Properties predicted by machine learning for real and hypothetical materials

[ML-r2SCAN meta-GGA] amorphous HfSiO₄/crystalline Ru₃Ti interface, with 2 interfacial O atoms per nm² (remark: a learned potential made the glass): work per unit area to separate the interface without relaxation = 1.91 J m-2
[ML-r²SCAN with HSE06 band edges] Re on a H-terminated diamond(111) substrate (remark: this method failed a lab check): electron barrier height = 4.74 eV